Estimates, from a fitted model

# ML-estimated bandgap [eV]; ML-estimated highest phonon frequency [cm-1]; ML-estimated shear modulus [GPa]
NbAg$_3$Se$_4$ (niobium silver selenide): 2.0 289 11.4
PdSe$_{1.94}$S$_{0.06}$: 0.61 301 21.5
MoSi$_{1.96}$Mg$_{0.04}$: 0.37 446 173
TmS$_3$ (thulium sulfide): 2.1 479 30.0
Tl$_5$Ta$_2$I$_9$O$_4$: 1.9 628 8.3
In3.2Lu0.8MgSe7: 1.7 277 18.5
YSeBr: 3.1 225 15.3
Ba$_3$Fe$_2$P$_4$S$_{16}$: 2.2 610 14.5
H4Sr3V4Br3.88I0.12O4: 2.2 1433 27.3
LuN$_{0.96}$Ga$_{0.04}$: 1.8 387 135
Tl$_2$SiAg$_2$S$_6$: 2.0 551 11.9
Hg3PIO4: 2.8 967 17.0
B$_4$H$_{19}$Cs$_{19}$Cd$_7$N$_4$Se$_{19}$: 2.6 1949 8.3
EuCdGaSe4: 2.0 251 18.2
Ca3Sc2Cu2S2O5: 3.2 640 48.9
I$\bar{4}$2m SnLi$_2$GeS$_4$: 2.4 427 20.0